Neural-network predictions (not calculations)

an ML model of a dielectric-dependent hybrid+SOC run on KTaO3/LaAl0.5Lu0.5O3 heterostructure (substrate: PrScO3(001)) (remark: this method failed a lab check) finished: band offset VBM(KTaO3) − VBM(LaAl0.5Lu0.5O3) = -0.20 eV
an ML model of a dielectric-dependent hybrid+SOC run on SrSnO3/Sr0.5Pb0.5TiO3 heterostructure (substrate: KTa0.5Sb0.5O3(001)) (remark: this method failed a lab check) finished: band offset VBM(SrSnO3) − VBM(Sr0.5Pb0.5TiO3) = -1.69 eV
an ML model of a dielectric-dependent hybrid+SOC run on Ba0.5Pb0.5Hf0.75Ti0.25O3/BaTi0.75Ge0.25O3 heterostructure (substrate: Ba0.5Pb0.5Hf0.75Ti0.25O3(001)) (remark: this method failed a lab check) finished: band offset VBM(Ba0.5Pb0.5Hf0.75Ti0.25O3) − VBM(BaTi0.75Ge0.25O3) = 0.23 eV
an ML model of a dielectric-dependent hybrid+SOC run on SrHfO3/LaAl0.5Sc0.5O3 heterostructure (substrate: K0.5Na0.5Ta0.25Nb0.75O3(001)) (remark: this method failed a lab check) finished: band offset VBM(SrHfO3) − VBM(LaAl0.5Sc0.5O3) = -0.44 eV
an ML model of a dielectric-dependent hybrid+SOC run on β-Ga2O3/β-(Al0.75In0.25)2O3 heterostructure (substrate: β-AlGaO3(001)) (remark: this method failed a lab check) finished: band offset VBM(β-Ga2O3) − VBM(β-Al1.5In0.5O3) = 0.17 eV
an ML model of a dielectric-dependent hybrid+SOC run on Ba0.5Ca0.5Sn0.5Ti0.5O3/LaSc0.5In0.5O3 on SrHf0.75Ti0.25O3(001) (remark: this method failed a lab check) finished: band offset VBM(Ba0.5Ca0.5Sn0.5Ti0.5O3) − VBM(LaSc0.5In0.5O3) = -0.34 eV
an ML model of a dielectric-dependent hybrid+SOC run on β-(Al0.25Ga0.75)2O3/β-Al0.5In0.25Ga1.25O3 heterostructure (substrate: β-Al2O3(−201)) (remark: this method failed a lab check) finished: band offset VBM(β-Al0.5Ga1.5O3) − VBM(β-Al0.5In0.25Ga1.25O3) = -0.26 eV
an ML model of a dielectric-dependent hybrid+SOC run on KTaO3/Sr0.5Ca0.5Hf0.25Sn0.75O3 heterostructure (substrate: SrTiO3(001)) (remark: this method failed a lab check) finished: band offset VBM(KTaO3) − VBM(Sr0.5Ca0.5Hf0.25Sn0.75O3) = 0.41 eV
an ML model of a dielectric-dependent hybrid+SOC run on PbSn0.75Ti0.25O3/KTa0.5Sb0.5O3 heterostructure (substrate: CaHfO3(001)) (remark: this method failed a lab check) finished: band offset VBM(PbSn0.75Ti0.25O3) − VBM(KTa0.5Sb0.5O3) = 1.08 eV
an ML model of a dielectric-dependent hybrid+SOC run on Sr0.5Pb0.5Sn0.5Ti0.5O3/CaSnO3 on SrTiO3(001) (remark: this method failed a lab check) finished: band offset VBM(Sr0.5Pb0.5Sn0.5Ti0.5O3) − VBM(CaSnO3) = 1.58 eV
an ML model of a dielectric-dependent hybrid+SOC run on LaScO3/PbSn0.25Ti0.75O3 heterostructure (substrate: PbTiO3(001)) (remark: this method failed a lab check) finished: band offset VBM(LaScO3) − VBM(PbSn0.25Ti0.75O3) = -0.89 eV
an ML model of a dielectric-dependent hybrid+SOC run on β-(In0.125Ga0.875)2O3/β-Al1.25In0.25Ga0.5O3 heterostructure (substrate: β-Ga2O3(010)) (remark: this method failed a lab check) finished: band offset VBM(β-In0.25Ga1.75O3) − VBM(β-Al1.25In0.25Ga0.5O3) = 0.10 eV
an ML model of a dielectric-dependent hybrid+SOC run on SrSnO3/CaZr0.75Hf0.25O3 on Ba0.5Sr0.5HfO3(001) (remark: this method failed a lab check) finished: band offset VBM(SrSnO3) − VBM(CaZr0.75Hf0.25O3) = -0.17 eV
an ML model of a dielectric-dependent hybrid+SOC run on β-AlGaO3/β-Al0.5In0.25Ga1.25O3 heterostructure (substrate: β-Ga2O3(001)) (remark: this method failed a lab check) finished: band offset VBM(β-AlGaO3) − VBM(β-Al0.5In0.25Ga1.25O3) = -0.16 eV
an ML model of a dielectric-dependent hybrid+SOC run on BaTiO3/LaAl0.5Sc0.5O3 heterostructure (substrate: Ba0.5Pb0.5TiO3(001)) (remark: this method failed a lab check) finished: band offset VBM(BaTiO3) − VBM(LaAl0.5Sc0.5O3) = 0.30 eV
an ML model of a dielectric-dependent hybrid+SOC run on Sr0.5Pb0.5TiO3/KNb0.5Sb0.5O3 heterostructure (substrate: KTaO3(001)) (remark: this method failed a lab check) finished: band offset VBM(Sr0.5Pb0.5TiO3) − VBM(KNb0.5Sb0.5O3) = 1.30 eV
an ML model of a dielectric-dependent hybrid+SOC run on PbZr0.75Ti0.25O3/KTaO3 heterostructure (substrate: PbHfO3(001)) (remark: this method failed a lab check) finished: band offset VBM(PbZr0.75Ti0.25O3) − VBM(KTaO3) = 0.73 eV
an ML model of a dielectric-dependent hybrid+SOC run on β-Al0.5In0.5GaO3/β-Ga2O3 heterostructure (substrate: β-Al0.25In0.25Ga1.5O3(−201)) (remark: this method failed a lab check) finished: band offset VBM(β-Al0.5In0.5GaO3) − VBM(β-Ga2O3) = 0.34 eV
an ML model of a dielectric-dependent hybrid+SOC run on β-AlGaO3/β-(Al0.75Ga0.25)2O3 heterostructure (substrate: β-Ga2O3(−201)) (remark: this method failed a lab check) finished: band offset VBM(β-AlGaO3) − VBM(β-Al1.5Ga0.5O3) = 0.18 eV
an ML model of a dielectric-dependent hybrid+SOC run on SrSnO3/Ba0.5Sr0.5TiO3 heterostructure (substrate: SrZrO3(001)) (remark: this method failed a lab check) finished: band offset VBM(SrSnO3) − VBM(Ba0.5Sr0.5TiO3) = -0.97 eV
an ML model of a dielectric-dependent hybrid+SOC run on AgNbO3/PbSn0.5Ti0.5O3 heterostructure (substrate: KTa0.25Nb0.75O3(001)) (remark: this method failed a lab check) finished: band offset VBM(AgNbO3) − VBM(PbSn0.5Ti0.5O3) = -0.05 eV
an ML model of a dielectric-dependent hybrid+SOC run on β-(Al0.375Ga0.625)2O3/β-AlGaO3 heterostructure (substrate: β-Al1.25Ga0.75O3(−201)) (remark: this method failed a lab check) finished: band offset VBM(β-Al0.75Ga1.25O3) − VBM(β-AlGaO3) = 0.07 eV
an ML model of a dielectric-dependent hybrid+SOC run on NaSbO3/NaTa0.5Sb0.5O3 on PrScO3(001) (remark: this method failed a lab check) finished: band offset VBM(NaSbO3) − VBM(NaTa0.5Sb0.5O3) = -0.04 eV
an ML model of a dielectric-dependent hybrid+SOC run on PbZr0.5Hf0.5O3/Y0.5Bi0.5ScO3 heterostructure (substrate: NdScO3(001)) (remark: this method failed a lab check) finished: band offset VBM(PbZr0.5Hf0.5O3) − VBM(Y0.5Bi0.5ScO3) = -0.07 eV